{"compound": "KTcN2", "space_group": "R-3m", "method": "ML-r2SCAN+rVV10", "incompressibility [GPa]": 144}
{"compound": "Nb3Bi", "space_group": "Pm-3n", "method": "ML-DFT (r2SCAN)", "incompressibility [GPa]": 170}